Approximate values from a learned model (not first-principles results):

When Nb8CoSi3 in P422 is calculated with ML-r2SCAN meta-GGA, the ΔHf is -0.52 eV atom⁻¹.
When the Ni₃Sn₄/BeTe (001) metal-semiconductor junction is calculated with ML-r2SCAN meta-GGA, the γ_int is 0.87 J/m2.